Estimates, from a fitted model

Table. ML-estimated Debye temperature [K].
InNdTeO₆ (space group No. 163) is 400
Rh₄BiPdAs₂ is 260
BaPd2P2 is 260
Re7Mn3 is 390
PrSi₂W₂C is 370
PtK₂NaO₆ is 310
GaAsSe₂ is 210
NiSb₃ is 240
Ti₂La₂Sr₂As₄O is 250
Tb2CuS4O6 is 360
Sb₂GeO₆ is 420
Cu₀.₀₂₅₅Ni₀.₈₂₄₅V₂Se₄ is 270
Ru₄Ca₃SrO₁₂ is 480
LuAs2Os3 is 270
CuCaSi (space group No. 189) is 380
CdSr₂Sb₂ is 210
Bi₂SiPt is 150
CrLiAs₂O₇ is 490
Ga₈RhZr₂ is 340
Ru₂Ba is 160
SrGe₄ is 270
OBi₃ is 140
CrGe₄ is 400
Sr₀.₅Pr₀.₃Sm₀.₁Y₀.₁MnO₃ is 510